Source of all values: a machine-learned model estimating the named method's output, not calculations or measurements. Some random noise has been added.

With exchange and correlation described by ML-r²SCAN, the segregation energy (final minus initial energy as the dopant leaves the semiconductor interior for the best interface site) for In substituting for Si at the interface between K (bcc) and Si(111) (remark: an idealized interface) is about -1.1 eV.
With the ML-r²SCAN functional, the interface segregation energy (lowest-energy interface site minus semiconductor bulk site) for an interface between Sr and Si(001) containing an extra Na atom between lattice sites (remark: an idealized interface) works out to about -0.8 eV.
System: the Gd₅Si₃ (relaxed from COD 1533596)/Ge(111) heterointerface hosting a single Li interstitial (remark: an idealized interface); functional: ML-r²SCAN; interface segregation energy (lowest-energy interface site minus semiconductor bulk site): -0.70 eV.
At the ML-r²SCAN level, the interface segregation energy (referenced to the dopant inside the semiconductor, negative if the best interface site attracts it) for the TaSn₂/Si(001) interface with interstitial B (remark: an idealized interface) is about -3.1 eV.
We report the ML-r²SCAN dopant segregation energy for an interstitial Ta atom where Yb meets Si(001) (remark: an idealized interface) as -0.67 eV.
Within the ML-r²SCAN approximation, the solute segregation energy (energy with the dopant at its preferred interface site less that with it in the semiconductor) for a substitutional S atom at the interface of Ge(001) with an overlayer of Ga₂O₃ (remark: an idealized interface; a learned potential made the glass) takes the value -1.4 eV.
Next is the B interstitial located at the Si(110)/WN boundary (remark: an idealized interface), where ML-r²SCAN puts the segregation energy at -3.1 eV.
As for a substitutional Sb atom at the interface that Si(111) forms with YGe (remark: an idealized interface), the segregation energy (minimum dopant energy over interface sites minus its energy within the semiconductor) with ML-r²SCAN comes out at -1.0 eV.
Checked the ML-r²SCAN dopant segregation energy for one Te atom in place of a host Si atom at an interface site in the Pt₂Si/SiGe(110) stack (remark: an idealized interface) and got about -1.80 eV.
